cubic SrF<sub>2</sub>(110) deposited on cubic Li<sub>2</sub>Te(110) | ML-r2SCAN+rVV10 with HSE06 band edges | VBM of SrF<sub>2</sub> relative to Li<sub>2</sub>Te -5.40 eV
β-TeO<sub>3</sub>(01-12) deposited on tetragonal BaTe<sub>3</sub>(001) | ML-r2SCAN+rVV10 with HSE06 band edges | VBM of TeO<sub>3</sub> relative to BaTe<sub>3</sub> -2.54 eV
trigonal Sm<sub>2</sub>O<sub>2</sub>Se(01-11) deposited on tetragonal Ba<sub>2</sub>PbO<sub>4</sub>(001) | ML-r2SCAN+rVV10 with HSE06 band edges (remark: 4f levels left out) | VBM of Sm<sub>2</sub>O<sub>2</sub>Se relative to Ba<sub>2</sub>PbO<sub>4</sub> 1.77 eV
GaSe(0001) (P6<sub>3</sub>/mmc) deposited on SiC(110) (F-43m) | ML-r2SCAN+rVV10 with HSE06 band edges | VBM of GaSe relative to SiC 0.91 eV
ferroelectric orthorhombic HfO<sub>2</sub>(100) deposited on zinc-blende AlSb(110) | ML-r2SCAN+rVV10 with HSE06 band edges | VBM of HfO<sub>2</sub> relative to AlSb -4.15 eV
Pm-3m CsHgF3(110) on Pca21 HfO2(100) | ML-r2SCAN+rVV10 with HSE06 band edges | VBM of CsHgF<sub>3</sub> relative to HfO<sub>2</sub> 0.08 eV
tetragonal Sr<sub>4</sub>P<sub>2</sub>O(101) deposited on hexagonal MoTe<sub>2</sub>(0001) | ML-r2SCAN+rVV10 with HSE06 band edges | VBM of Sr<sub>4</sub>P<sub>2</sub>O relative to MoTe<sub>2</sub> 0.56 eV
cubic KCl(100) deposited on orthorhombic SrCO<sub>3</sub>(101) | ML-r2SCAN+rVV10 with HSE06 band edges | VBM of KCl relative to SrCO<sub>3</sub> -0.47 eV
ferroelectric orthorhombic HfO<sub>2</sub>(100) deposited on zircon-type TaBO<sub>4</sub>(100), fit 2 | ML-r2SCAN+rVV10 with HSE06 band edges | VBM of HfO<sub>2</sub> relative to TaBO<sub>4</sub> -0.35 eV
cubic K<sub>2</sub>SnCl<sub>6</sub>(100) deposited on HfO<sub>2</sub>(010) (Pbca) | ML-r2SCAN+rVV10 with HSE06 band edges | VBM of K<sub>2</sub>SnCl<sub>6</sub> relative to HfO<sub>2</sub> -0.57 eV
P-3m1 ZrS2(0001) on R-3m NaScO2(0001) | ML-r2SCAN+rVV10 with HSE06 band edges | VBM of ZrS<sub>2</sub> relative to NaScO<sub>2</sub> -0.63 eV
cubic SnF<sub>3</sub>(110) deposited on cubic TiCoSb(100), fit 2 | ML-r2SCAN+rVV10 with HSE06 band edges | VBM of SnF<sub>3</sub> relative to TiCoSb -2.10 eV
cubic CdF<sub>2</sub>(111) deposited on monoclinic PaCl<sub>5</sub>(11-1) | ML-r2SCAN+rVV10 with HSE06 band edges | VBM of CdF<sub>2</sub> relative to PaCl<sub>5</sub> -1.78 eV
cubic SrSe(100) deposited on tetragonal CuInS<sub>2</sub>(110) | ML-r2SCAN+rVV10 with HSE06 band edges | VBM of SrSe relative to CuInS<sub>2</sub> -0.54 eV
hexagonal BN(0001) deposited on tetragonal RbAlF<sub>4</sub>(100) | ML-r2SCAN+rVV10 with HSE06 band edges | VBM of BN relative to RbAlF<sub>4</sub> 3.33 eV
tetragonal ZnSnAs<sub>2</sub>(101) deposited on trigonal Ag<sub>2</sub>BaS<sub>2</sub>(0001) | ML-r2SCAN+rVV10 with HSE06 band edges | VBM of ZnSnAs<sub>2</sub> relative to Ag<sub>2</sub>BaS<sub>2</sub> 0.82 eV
trigonal La<sub>2</sub>O<sub>3</sub>(0001) deposited on monoclinic NdCuS<sub>2</sub>(001) | ML-r2SCAN+rVV10 with HSE06 band edges (remark: 4f levels left out) | VBM of La<sub>2</sub>O<sub>3</sub> relative to NdCuS<sub>2</sub> -1.75 eV
cubic BeSe(100) deposited on hexagonal MoSe<sub>2</sub>(0001) | ML-r2SCAN+rVV10 with HSE06 band edges | VBM of BeSe relative to MoSe<sub>2</sub> 0.14 eV
orthorhombic AlGaN<sub>2</sub>(100) [wurtzite (11-20)] deposited on trigonal SrMg<sub>2</sub>Bi<sub>2</sub>(10-11) | ML-r2SCAN+rVV10 with HSE06 band edges | VBM of AlGaN<sub>2</sub> relative to SrMg<sub>2</sub>Bi<sub>2</sub> -2.72 eV
I-42d ZnSiAs2(110) on I41/amd BaCu2O2(112) | ML-r2SCAN+rVV10 with HSE06 band edges | VBM of ZnSiAs<sub>2</sub> relative to BaCu<sub>2</sub>O<sub>2</sub> 0.94 eV
cubic SrF<sub>2</sub>(110) deposited on zinc-blende AlSb(110) | ML-r2SCAN+rVV10 with HSE06 band edges | VBM of SrF<sub>2</sub> relative to AlSb -6.20 eV
SnSe2 (0001) grown on Ag2BaSnSe4 (010) | ML-r2SCAN+rVV10 with HSE06 band edges | VBM of SnSe<sub>2</sub> relative to Ag<sub>2</sub>BaSnSe<sub>4</sub> -1.17 eV
orthorhombic Rb<sub>2</sub>PtS<sub>2</sub>(011) deposited on rhombohedral NaYS<sub>2</sub>(0001) | ML-r2SCAN+rVV10 with HSE06 band edges | VBM of Rb<sub>2</sub>PtS<sub>2</sub> relative to NaYS<sub>2</sub> 1.37 eV
cubic Li<sub>2</sub>AgSb(110) deposited on palmierite-type Sr<sub>3</sub>V<sub>2</sub>O<sub>8</sub>(01-12) | ML-r2SCAN+rVV10 with HSE06 band edges | VBM of Li<sub>2</sub>AgSb relative to Sr<sub>3</sub>V<sub>2</sub>O<sub>8</sub> 4.83 eV
trigonal MgBr<sub>2</sub>(0001) deposited on tetragonal CaHCl(001) | ML-r2SCAN+rVV10 with HSE06 band edges | VBM of MgBr<sub>2</sub> relative to CaHCl -0.66 eV
fluorite ThO<sub>2</sub>(111) deposited on hexagonal CaIn<sub>2</sub>P<sub>2</sub>(0001) | ML-r2SCAN+rVV10 with HSE06 band edges | VBM of ThO<sub>2</sub> relative to CaIn<sub>2</sub>P<sub>2</sub> -3.60 eV
rhombohedral Sb<sub>2</sub>Te<sub>3</sub>(0001) deposited on rhombohedral SbI<sub>3</sub>(0001) | ML-r2SCAN+rVV10 with HSE06 band edges | VBM of Sb<sub>2</sub>Te<sub>3</sub> relative to SbI<sub>3</sub> 1.50 eV
trigonal CaCd<sub>2</sub>Sb<sub>2</sub>(0001) deposited on orthorhombic SrBi<sub>2</sub>Ta<sub>2</sub>O<sub>9</sub>(100) | ML-r2SCAN+rVV10 with HSE06 band edges | VBM of CaCd<sub>2</sub>Sb<sub>2</sub> relative to SrBi<sub>2</sub>Ta<sub>2</sub>O<sub>9</sub> 3.49 eV
Fm-3m CeO2(111) on Pnma GeS(100) | ML-r2SCAN+rVV10 with HSE06 band edges | VBM of CeO<sub>2</sub> relative to GeS -2.45 eV
monoclinic Cu<sub>2</sub>GeS<sub>3</sub>(010) deposited on scheelite-type SrZnF<sub>4</sub>(001) | ML-r2SCAN+rVV10 with HSE06 band edges | VBM of Cu<sub>2</sub>GeS<sub>3</sub> relative to SrZnF<sub>4</sub> 5.08 eV
P21/m V2O5(001) on P4/nmm PrOI(001) | ML-r2SCAN+rVV10 with HSE06 band edges (remark: 4f levels left out) | VBM of V<sub>2</sub>O<sub>5</sub> relative to PrOI -2.27 eV
rhombohedral Al<sub>2</sub>O<sub>3</sub>(11-23) deposited on cubic CsAu(110) | ML-r2SCAN+rVV10 with HSE06 band edges | VBM of Al<sub>2</sub>O<sub>3</sub> relative to CsAu -3.08 eV